Properties predicted by machine learning for real and hypothetical materials (not simulated directly)

We ran ML-r²SCAN+U and HSE06 on Na$_{2}$VO$_{5}$ (Cmcm, orthorhombic) and found that its low-frequency dielectric constant is 6.1.
When RbHoO$_{2}$ (R$\bar{3}$m, rhombohedral) is calculated with ML-DFT-r2SCAN, the low-frequency dielectric constant is 14.
We ran ML-DFT-r2SCAN on CaWO$_{4}$ (P4/nbm, tetragonal) and found that its low-frequency dielectric constant is 11.
We ran ML-r²SCAN+U, with HSE06's ε∞ on SnFeTi₅O₁₃ (R3̄, #148) and found that its low-frequency dielectric constant is 43.